This document contains no calculations or measurements, only machine-learned estimates of what each named method would give. Some random noise has been added.

For an extra H atom between lattice sites trapped by the Sb3V complex in silicon (remark: all defects neutral), the estimated HSE06 binding energy of the added interstitial is 2.34 eV.
We report the estimated HSE06 defect-defect binding energy for the Ni_Si substitutional defect next to an extra O atom between lattice sites in silicon (remark: all defects neutral) as 0.4 eV.
Estimated HSE06 | a pair of adjacent defects in germanium comprising Mg on a host lattice site and Si on the Ge sublattice | binding energy (cost of moving the two defects far apart, all species neutral) | 0.5 eV
Note on Ru on the Si sublattice immediately neighbouring the Mn_Ge substitutional defect in SiGe, ordered as zinc blende (the real alloy is random): neutral complex binding energy with estimated HSE06 is 1.3 eV.
Note that the estimated HSE06 binding energy of the added interstitial for a single Sn3V defect in silicon after capturing the Mo_i defect (remark: all defects neutral) is 2.0 eV.
Result for the NTeV cluster in germanium, estimated HSE06 level, total binding energy (neutral cluster relative to all its separate neutral parts, positive if bound): 4.40 eV.
Our estimated HSE06 estimate of the binding energy (neutral pair relative to its separate neutral parts, positive if bound) for germanium with the F_i defect sitting right next to the W interstitial is about 0.8 eV.
For Cr substituting for Ge directly beside substitutional Se on the Ge site in Ge (Fd-3m), the estimated HSE06 pair dissociation energy (energy needed to split the neutral pair into isolated neutral defects) is 1.5 eV.
The complex binding energy (sum of the two neutral formation energies minus that of the neutral pair) for a pair of adjacent defects in germanium comprising Ti at an interstitial site and one Na atom in an interstitial position, according to estimated HSE06, is 0.8 eV.
Method: estimated HSE06; property: binding energy (neutral pair relative to its separate neutral parts, positive if bound); structure: substitutional Sc on the Ge site and Li at an interstitial site in adjacent positions in the SiGe, ordered as zinc blende (the real alloy is random) lattice; value: about 1.5 eV.
Within estimated HSE06, the binding energy (drop in energy from two distant neutral defects to one neutral pair) for S at a site normally held by Si in the first coordination shell of W substituting for Si in silicon comes to about 2.18 eV.
[estimated HSE06] The pairwise binding energy for a defect pair in SiGe, ordered as zinc blende (the real alloy is random) with a single P atom replacing Si next to one Co atom in place of a host Si atom (remark: all defects neutral) is 1.3 eV.
The estimated HSE06 number for the total binding energy (neutral cluster relative to all its separate neutral parts, positive if bound) of the vacancy-centred In2C2V cluster in Ge is 1.99 eV.
In the estimated HSE06 description of the first-neighbour pair formed by substitutional Ru and one Mo atom in an interstitial position in germanium, the pair binding energy (energy of the isolated neutral defects minus that of the neutral pair) is 1.7 eV.
Here the binding energy (separated minus paired, all defects neutral) for the 1NN complex of one Al atom in place of a host Si atom with an extra Zr atom between lattice sites in silicon is given by estimated HSE06 as about 1.7 eV.
